Surrogate-model predictions

| compound | symmetry | system | functional | remark | result |
|---|---|---|---|---|---|
| monoclinic gallium oxide | - | complex formed by interstitial Ga and interstitial Ga | estimated HSE06 | shallow levels aren't counted | (4+/6+) CTL above the VBM 2.83 eV |
| wurtzite AlN | P63mc | Be on Al's site next to interstitial N | ML-HSE06 | shallow levels aren't counted | (+/2+) CTL above the VBM 1 eV |
| wurtzite ZnO | P63mc | K on Zn's site next to S on O's site | surrogate HSE06 | shallow levels aren't counted | (−/+) CTL above the VBM 0.96 eV |
| 2H-tungsten diselenide | - | complex formed by a substitutional Si impurity at the W site and a substitutional Ca impurity at the W site | ML-predicted HSE06 | shallow levels aren't counted | (2−/−) CTL above the VBM 0.69 eV |
| cubic Sc2O3 | Ia-3 | C on Sc's site next to Mn on Sc's site | surrogate HSE06 | shallow levels aren't counted | (5−/3−) CTL above the VBM 5.3 eV |
| cubic C (carbon) | Fd-3m | complex formed by a substitutional Sn impurity and a substitutional Si impurity | ML-estimated HSE06 | shallow levels aren't counted | (+/2+) CTL above the VBM 0.2 eV |
| c-boron nitride | - | complex formed by a N-site vacancy and a substitutional Mg impurity at the B site | surrogate HSE06 | shallow levels aren't counted | (0/+) CTL above the VBM 1.4 eV |
| zinc-blende gallium arsenide | F-43m | complex formed by a substitutional Nb impurity at the Ga site and a substitutional Al impurity at the Ga site | surrogate HSE06 | shallow levels aren't counted | (0/+) CTL above the VBM 0.7 eV |
| monoclinic zirconia | P2_1/c | complex formed by a substitutional Ti impurity at the Zr site and a substitutional Si impurity at the O site | ML-predicted HSE06 | shallow levels aren't counted | (0/2+) CTL above the VBM 3.11 eV |
| diamond cubic Si | Fd-3m | Ag on Si's site next to In on Si's site | ML-estimated HSE06 | shallow levels aren't counted | (0/+) CTL above the VBM 0.17 eV |
| ferroelectric orthorhombic hafnium oxide | - | complex formed by a substitutional W impurity at the Hf site and a substitutional Nb impurity at the Hf site | ML-predicted HSE06 | shallow levels aren't counted | (5−/4−) CTL above the VBM 5.55 eV |
| sinoite (disilicon dinitride oxide) | - | complex formed by a H interstitial defect and a substitutional Mo impurity at the Si site | surrogate HSE06 | shallow levels aren't counted | (+/2+) CTL above the VBM 1.26 eV |